Estimated by a model fitted to DFT

According to surrogate r2SCAN+rVV10, Im-3m Ta(100) on I41/a CaMoO4(101) (remark: this method failed a lab check: work of separation) has a work of separation of 2.25 J/m².

At the surrogate r2SCAN+rVV10 level, Pa-3 CoS2(100)/I4/mmm TiAl3(001) shows a work of separation of 2.73 J/m².

At the surrogate r2SCAN+rVV10 level, R-3m Bi3Se4(0001)/F-43m AlSb(111)B (remark: this method failed a lab check: work of separation) shows a work of separation of 0.3 J/m².

At the surrogate r2SCAN+rVV10 level, P4/nmm BiOCl(001) on Fm-3m NaCl(100) shows a work of separation of 0.36 J/m².

At the surrogate r2SCAN+rVV10 level, P2/c MgWO4(110) on Pm-3m CsCl(110) shows a work of separation of 0.42 J/m².

At the surrogate r2SCAN+rVV10 level, I4/mmm Y2BiO2(101) on Cmc21 HfGeTe4(010) (remark: this method failed a lab check: work of separation) shows a work of separation of 0.8 J/m².

At the surrogate r2SCAN+rVV10 level, I4/mcm CuAl2(110)/I-42m Ag2BaGeS4(110) (remark: this method failed a lab check: work of separation) shows a work of separation of 1.32 J/m².

At the surrogate r2SCAN+rVV10 level, Fm-3m Ag(100)/P63/mmc Co(10-10) shows a work of separation of 2.51 J/m².

At the surrogate r2SCAN+rVV10 level, I4/mmm Pa(110) on R-3m CuAlO2(11-20) (remark: this method failed a lab check: work of separation) shows a work of separation of 2.37 J/m².

According to surrogate r2SCAN+rVV10, Fd-3m YRh2(111)/Pnnm CrB4(001) has a work of separation of 3.89 J/m².

At the surrogate r2SCAN+rVV10 level, Pm-3m TiIr3(111)/P6/mmm ThNi2(0001) shows a work of separation of 4.51 J/m².

At the surrogate r2SCAN+rVV10 level, Li(110)/MoO2(−101) (remark: this method has passed no lab check, and failed one on pairs that react) shows a work of separation of 2.45 J/m².

According to surrogate r2SCAN+rVV10, I4/mmm NbGa3(101)/P63/mmc Re(10-11) has a work of separation of 4.4 J/m².

According to surrogate r2SCAN+rVV10, V(110)/Hf-terminated HfB2(0001) (remark: this method has passed no lab check, and failed one on pairs that react) has a work of separation of 4.74 J/m².

At the surrogate r2SCAN+rVV10 level, I41/amd Zr9S2(001) on Pm-3m BaZrO3(100) (remark: this method failed a lab check: work of separation) shows a work of separation of 2.09 J/m².

According to surrogate r2SCAN+rVV10, P6/mmm YGa2(0001)/R-3m MoB2(10-11) has a work of separation of 3.55 J/m².

According to surrogate r2SCAN+rVV10, Im-3m Li(111)/Cmcm TaB(001) has a work of separation of 2.62 J/m².

According to surrogate r2SCAN+rVV10, Cmce Ba2PdF6(100) on Imma Zn2SnO4(001) [spinel (100)] has a work of separation of 1.14 J/m².

At the surrogate r2SCAN+rVV10 level, La(111) on KBr(001) (rock salt structure) (remark: this method failed a lab check: a work of adhesion's change between two substrates) shows a work of separation of 0.44 J/m².

At the surrogate r2SCAN+rVV10 level, P63/mmc Ru(10-10)/Fmmm Cs2P3(111) (remark: this method failed a lab check: work of separation) shows a work of separation of 1.96 J/m².

According to surrogate r2SCAN+rVV10, Fm-3m Ac(111)/Pm-3m ScAl3(100) has a work of separation of 2.13 J/m².

According to surrogate r2SCAN+rVV10, P4/mmm Ba2Nb5O9(001) on P63/mmc C(0001) has a work of separation of 0.99 J/m².

At the surrogate r2SCAN+rVV10 level, Pm-3m CoGa(110)/Pnma NdGaO3(100) (remark: this method failed a lab check: work of separation) shows a work of separation of 1.38 J/m².

According to surrogate r2SCAN+rVV10, I4/mmm In(110)/F-43m CdTe(100) (remark: this method failed a lab check: work of separation) has a work of separation of 0.49 J/m².

According to surrogate r2SCAN+rVV10, Fm-3m ThGe(100)/I4/mcm Hf2Ge(101) has a work of separation of 2.34 J/m².

According to surrogate r2SCAN+rVV10, P63/mmc Be(0001)/I4/mcm SrS2(001) (remark: this method failed a lab check: work of separation) has a work of separation of 1.98 J/m².

At the surrogate r2SCAN+rVV10 level, Pm-3m Ti3AlN(100) on Fm-3m Al(110) shows a work of separation of 2.32 J/m².

According to surrogate r2SCAN+rVV10, Im-3m W(100)/P63/mmc La(0001) has a work of separation of 3.47 J/m².

At the surrogate r2SCAN+rVV10 level, Ir(111) on Ti-ended Ti3AlC2(0001) (312 MAX structure) (remark: this method has passed no lab check, and failed one on pairs that react) shows a work of separation of 6.04 J/m².

At the surrogate r2SCAN+rVV10 level, Cmcm YGe(111) on P63/mmc Nb2AlC(10-10) shows a work of separation of 1.78 J/m².

According to surrogate r2SCAN+rVV10, R-3 MgTiO3(01-12)/Pnnm FeP2(010) has a work of separation of 1.3 J/m².

At the surrogate r2SCAN+rVV10 level, Nb(110) on Y2Si2O7(110) (thortveitite structure) (remark: this method failed a lab check: a work of adhesion's change between two substrates) shows a work of separation of 1.55 J/m².